## Dy3Zn4In2 in C2/m
ML-r²SCAN results
plasma frequency: 3.92 eV

## Ba2AgGa3 in Fmmm
ML-r²SCAN results
plasma frequency: 2.97 eV

## BaY2Zr5 in C2
ML-r²SCAN results
plasma frequency: 2.07 eV

## La2Rh4Al3Fe in P-4m2
ML-r²SCAN results
plasma frequency: 2.52 eV